Machine-learning estimates, not calculations

When Re on Hf's site next to interstitial O in monoclinic HfO2 (P21/c) is calculated with ML-predicted HSE06 hybrid DFT, the binding energy of the complex (energy cost of separating the pair) for Re(Hf)× + O(i)′′ -> (Re(Hf)-O(i))′′ is 0.23 eV.